Cu3Sn4S10 (Immm, orthorhombic) by ML-HSE06 => predicted band gap 0.0 eV
β-Al1.5In0.25Ga0.25O3/β-AlGaO3 on β-AlIn0.25Ga0.75O3(001) by an ML model of a dielectric-dependent hybrid with spin–orbit coupling (remark: this method failed a lab check) => conduction band offset of β-AlGaO3 with respect to β-Al1.5In0.25Ga0.25O3 0.0 eV
Ge3F8 (P2_1/c, monoclinic) by ML-HSE06 with spin-orbit coupling where it matters, over all directions => me* 1.3 mₑ
Ca2Ho6Te20Pb9 (P2/m, monoclinic) by ML-r2SCAN => bulk modulus 38 GPa
a-As34Se32Ta17Te17 by ML-r2SCAN+rVV10 (remark: a learned potential made the glass) => ΔE_form -0.3 eV/atom
C19H16ClRh (C2, monoclinic) by ML-r2SCAN+rVV10 => me* 7 mₑ
TiTe2/ML h-BN contact by ML-r2SCAN+rVV10 with HSE06 band edges (remark: this method failed a lab check) => Schottky barrier Φn 3.8 eV
C6H8KNO4 (C2/c, monoclinic) by ML-r2SCAN+rVV10 => effective mass of a hole (m*h) 10 mₑ